Machine-learning estimates, not calculations

Within surrogate r2SCAN+rVV10, ThRh3(111)/NiCl2(0001) (remark: this method failed a lab check: work of separation) is found to have an interfacial work of separation of 0.56 J/m^2.
Zn(0001) on a TiSi-ended Mn5Si3-type Ti5Si3(10−11) substrate was studied in surrogate r2SCAN+rVV10 (remark: this method has passed no lab check, and failed one on pairs that react), where its interfacial work of separation equals 2.43 J/m^2.
Within surrogate r2SCAN+rVV10, Sr(111) on LaB6(111) (calcium hexaboride structure) (remark: this method has passed no lab check, and failed one on pairs that react) is found to have an interfacial work of separation of 1.38 J/m^2.
NbPd3(101)/PbTe(100) was studied in surrogate r2SCAN+rVV10 (remark: this method failed a lab check: work of separation), where its interfacial work of separation equals 2.28 J/m^2.
Within surrogate r2SCAN+rVV10, NbIr(110)/MoSe2(0001) (remark: this method failed a lab check: work of separation) is found to have an interfacial work of separation of 1.6 J/m^2.
Cr(110)/ThN(100) was studied in surrogate r2SCAN+rVV10, where its interfacial work of separation equals 2.18 J/m^2.
Within surrogate r2SCAN+rVV10, Ru5Si3(100)/Na2O(111) (remark: this method failed a lab check: work of separation) is found to have an interfacial work of separation of 1.33 J/m^2.
Ca(100)/Ba2TiO4(001) was studied in surrogate r2SCAN+rVV10 (remark: this method failed a lab check: work of separation), where its interfacial work of separation equals 0.87 J/m^2.
Within surrogate r2SCAN+rVV10, Sr2B2O5(100)/InF3(01-12) is found to have an interfacial work of separation of 1.24 J/m^2.
Pm-3m ThTe(110) on P-3m1 Ho2O2Se(01-11) was studied in surrogate r2SCAN+rVV10 (remark: this method failed a lab check: work of separation), where its interfacial work of separation equals 1.55 J/m^2.
Ir(100)/CuAu(110) was studied in surrogate r2SCAN+rVV10, where its interfacial work of separation equals 4.26 J/m^2.
Within surrogate r2SCAN+rVV10, SnO2(100)/YScO3(001) is found to have an interfacial work of separation of 2.99 J/m^2.